A fitted model's guesses for real and hypothetical materials (not simulated directly).

With ML-r2SCAN+rVV10, we obtain for Cs2LiLaBr6 in Fm-3m a hole effective mass m_p* of 1.7 m0.
With ML-r2SCAN+rVV10, we obtain for Cs₃TaTe₄ in #217 a hole effective mass m_p* of 1.2 m0.
Calculations on LaTiSbS₆ in #182 with ML-r2SCAN+rVV10 yield a hole effective mass m_p* of 1.1 m0.
Calculations on LiPr₂(TeN₂)₂F₃ in #15 with ML-DFT (r2SCAN) yield a hole effective mass m_p* of 1.4 m0.